Source of all values: a machine-learned model estimating the named method's output, not calculations or measurements. Some random noise has been added.

Based on ML-estimated HSE06, the neutral complex binding energy for substitutional Sb on the P site adjacent to interstitial Hf in zinc-blende GaP is estimated at 0.43 eV.
The predicted binding energy for a single Pt atom replacing Be adjacent to a vacancy left by a missing O atom in wurtzite BeO (remark: all defects neutral), using ML-estimated HSE06, is 3.8 eV.
The entry for a single Na interstitial sitting between the In film and the Si(111) surface (remark: an idealized interface) records the ML-estimated r2SCAN segregation energy as -1.83 eV.
We consider the V_Ga defect adjacent to one Ru atom in an interstitial position in zinc-blende GaP (remark: all defects neutral), for which the ML-estimated HSE06 defect-pair binding energy is about 4.8 eV.
With ML-estimated HSE06, the pair binding energy (energy of the isolated neutral defects minus that of the neutral pair) for one Hf atom in an interstitial position with Al at a site normally held by B as its nearest neighbour in BAs is 0.7 eV.
At the ML-estimated r2SCAN level, the relaxed film-substrate work of separation for MgF2(101) (rutile structure) covered first with 9.8 F atoms per square nanometre and then with Rh(111) (remark: not checked against measurements) is 0.29 J/m2.
Result for Ge substituting for Zn as a nearest neighbour of a vacancy on the O sublattice in InGaZnO4, ML-estimated HSE06 level, pair binding energy (neutral charge states, negative if unbound): about 0.0 eV.
Going by ML-estimated r2SCAN, the dopant segregation energy for P at a site normally held by Si located at the Si(110)/Ta5B6 boundary (remark: an idealized interface) should be -1.1 eV.
For the relaxed separation work of the TiN(001)-on-TaN-ended Ta2N(-12-11) (ε-Fe2N structure) interface carrying 4.9e14 atoms/cm² of F (remark: this method has passed no lab check, and failed one on pairs that react), ML-estimated r2SCAN+rVV10 yields 0.98 J/m².
For the pair binding energy of one Mn atom in an interstitial position and an extra Mn atom between lattice sites on neighbouring sites in Si (remark: all defects neutral), ML-estimated HSE06 yields 2.0 eV.
Question: For the Ag(001)/B-type pentoxide-type Nb2O5(111) interface after the addition of 5.0 S atoms per square nanometre (remark: not checked against measurements), what is the relaxed separation work in ML-estimated r2SCAN? Answer: 0.1 J/m².
System: Ag(001) deposited over an amount of H equivalent to 0.40 ML on Ta-ended TaN(0001) (ε-TaN structure) (remark: not checked against measurements); functional: ML-estimated r2SCAN; interfacial work of separation (both surfaces relaxed, impurity retained by the one that binds it more strongly): 2.2 J/m².
